Surrogate-model predictions

formula & symmetry & case & functional & remark & result \\
\hline
monoclinic ZrO2 & - & Sc-on-Zr substitution next to O at an interstitial site & ML-HSE06 & - & binding energy for all-neutral constituents 0.9 eV \\
diamond cubic Si & - & 1NN complex of the Fe interstitial with an interstitial Fe atom & ML-HSE06 & shallow levels aren't counted & CBM-referenced depth of ε(+1/0) 0.41 eV \\
MgO & Fm-3m & nearest-neighbor pair of an extra, interstitial hydrogen atom and an extra, interstitial cobalt atom & ML-predicted HSE06 & - & binding energy, neutral complex from neutral partners 2.43 eV \\
bulk hexagonal BN & - & mobile interstitial Bi in the +1 charge state & surrogate r2SCAN & - & migration energy 0.19 eV \\
α-Al2O3 & R-3c & interstitial K atom with a single Li atom replacing Al as its nearest neighbour & ML-HSE06 & shallow levels aren't counted & thermodynamic +2/+1 level above the valence band 0.34 eV \\
diamond-cubic Ge & - & one Ni atom in an interstitial position with C at a site normally held by Ge as its nearest neighbour & estimated HSE06 & - & neutral-state association energy 0.21 eV \\
monoclinic HfO2 & - & H interstitial next to a Na interstitial & ML-HSE06 & - & binding energy in the neutral charge state 3.38 eV \\
A-type La2O3 & - & Mo on the La sublattice as a nearest neighbour of a single Mn interstitial & ML-HSE06 & shallow levels aren't counted & +7/+6 charge-state transition energy above the VBM 1 eV \\
hcp Ti & - & C_Ti bound to a nearest-neighbour Ti vacancy & surrogate r2SCAN & - & migration barrier 1.56 eV \\
rutile TiO2 & P42/mnm & V_O defect immediately neighbouring B occupying one Ti site & ML-HSE06 & shallow levels aren't counted & transition level above valence band (+2/+1) 0.6 eV \\
bixbyite Y2O3 & - & +1 state of the As interstitial & estimated r2SCAN & - & migration energy 1.06 eV \\
crystalline InGaZnO4, with Ga and Zn ordered in rows & - & Ga at a site normally held by Zn as a nearest neighbour of Zr at a site normally held by Ga & ML-predicted HSE06 & - & Fermi-level-dependent binding energy at mid-gap -0.28 eV \\
rutile GeO2 & - & F substituting for O paired with Mg substituting for Ge & ML-predicted HSE06 & shallow levels aren't counted & energy of the +1/0 transition below the conduction band bottom 3.21 eV \\
zinc-blende ZnSe & - & extra, interstitial Co atom beside C at a Zn site & estimated HSE06 & - & equilibrium binding energy at mid-gap 0.73 eV \\
HfSiO4 & I41/amd & Mn_Hf-V_O pair & estimated HSE06 & shallow levels aren't counted & -1/-2 level relative to the VBM 4.3 eV \\
SiGe, ordered as zinc blende (the real alloy is random) & - & nearest-neighbour pair of a single C atom replacing Si and the Sr-on-Ge substitution & ML-predicted HSE06 & - & energy lowering upon pairing, C_Si(0) + Sr_Ge(-2) → C_Si–Sr_Ge(-2) 0.96 eV \\